Machine-learning estimates, not calculations

With ML-predicted r2SCAN, we obtain for Li migration by the vacancy mechanism in CoSi2 (Fm-3m) (fluorite-type, on Si's site, paired with a vacancy of Si) a migration barrier of 1.64 eV.
Calculations on Te migration by the interstitial mechanism in HfO2 (Pca21) (polar orthorhombic, charge 0) with ML-predicted HSE06 yield a migration barrier of 1.08 eV.